Machine-learning estimates, not calculations

1. alpha-Al2O3 [R-3c], complex of carbon in place of one aluminum atom and phosphorus replacing an oxygen atom: surrogate HSE06 (remark: shallow levels aren't counted) ε(0/-2) above the valence band maximum 5.46 eV